Neural-network predictions for possibly hypothetical materials (not first-principles results).

compound	space group	functional	modulus of rigidity (G) [GPa]
TaCu3	Pm-3m	ML-r2SCAN meta-GGA	55